Learned estimates of DFT results for real and hypothetical materials

ML-r2SCAN+rVV10 run on K2AuAsS4 in P21/m, at 300 K finished: isotope-pure lattice thermal conductivity (LTC) = 0.55 W/mK
ML-r²SCAN run on tetragonal In5Ir in #140 finished: plasma frequency ωp = 3.60 eV
ML-r²SCAN run on tetragonal NbTi2Si in #86, (210)-oriented surface finished: work function Φ = 3.93 eV
ML-HSE run on trigonal IrRbTeO6 in #149, (11-20)-oriented surface, from the bulk band edges finished: E_vac − E_VBM = 6.80 eV
ML-r2SCAN+rVV10 with HSE06 band edges run on AlInN2(010) [Pmc2_1] [wurtzite (10-10)] on a CuInSe2(110) [I-42d] substrate finished: VBO (film − the substrate) = -1.07 eV
ML-GGA-PBEsol run on hexagonal CoNbY in #189 finished: electrical resistivity at 300 K = 101 μΩ cm
ML-r²SCAN run on cubic trimanganese silicide in #223, (211)-oriented surface finished: work function Φ = 4.14 eV
ML-r2SCAN+D3 run on melt-quenched amorphous Se0.52Si0.37Ga0.11 (remark: a learned potential made the glass) finished: formation energy = -0.32 eV atom⁻¹